Na$_{2}$S·5H$_{2}$O (space group Cmcm, No. 63), substitutional Br on the S site ($\mathrm{Br_{S}}$) / ML-DD-RSH-CAM (remark: further charges may be stable) / (1+/0) defect level above the top of the valence band: 5.51 eV
ScGa7N8 (space group Cm), Zr on Sc's site / ML-HSE06 (remark: further charges may be stable) / (1+/0) defect level above the top of the valence band: 3.38 eV
Ca(N3)2 (space group Fddd), S on N's site / ML-DD-RSH-CAM (remark: further charges may be stable) / (1+/0) defect level above the top of the valence band: 3.02 eV
GaIn$_{2}$P$_{2}$Sb (space group Pm, No. 6), Sb vacancy ($\mathrm{V_{Sb}}$) / ML-r²SCAN+rVV10 with HSE06 band edges (remark: further charges may be stable) / (1+/0) defect level above the top of the valence band: 0.39 eV
Cd$_{4}$O$_{3}$S (space group Pmn2$_{1}$, No. 31), S self-interstitial ($\mathrm{S_{i}}$) / ML-r²SCAN+rVV10 with HSE06 band edges (remark: further charges may be stable) / (1+/0) defect level above the top of the valence band: 0.85 eV
SiO2 (space group Cc), N on O's site / ML-r²SCAN with HSE06 band edges (remark: further charges may be stable) / (1+/0) defect level above the top of the valence band: 1.24 eV
BaCuFO (space group P4/nmm, No. 129), F vacancy ($\mathrm{V_{F}}$) / ML-DD-RSH-CAM (remark: further charges may be stable) / (1+/0) defect level above the top of the valence band: 2.90 eV
SrSiO$_{3}$ (strontium metasilicate) (space group C2/c, No. 15), O self-interstitial ($\mathrm{O_{i}}$) / ML-r²SCAN with HSE06 band edges (remark: further charges may be stable) / (1+/0) defect level above the top of the valence band: 0.89 eV